Fe6MnNi (R-3c) was studied in ML-r²SCAN, where its ε2 at 5 eV excluding the intraband (Drude) term equals 6.31.
Hf₃ZnC₂ (P6₃/mmc) was studied in ML-r²SCAN, where its ε2 at 5 eV excluding the intraband (Drude) term equals 7.74.